Crystal; Space group; Method; Hole mass [m_e]
trigonal F9NaSn2; P-3c1; ML-DFT-r2SCAN; 14.3